Machine-learning estimates, not calculations

wurtzite GaN, nearest-neighbor W<sub>Ga</sub>–Mo<sub>Ga</sub> pair by ML-estimated HSE06 (remark: shallow levels aren't counted) -> transition level below conduction band (+1/0) 0.47 eV
baddeleyite-type HfO<sub>2</sub>, nearest-neighbor N<sub>i</sub>–B<sub>Hf</sub> pair by estimated HSE06 (remark: shallow levels aren't counted) -> transition level below conduction band (+2/+1) 4.02 eV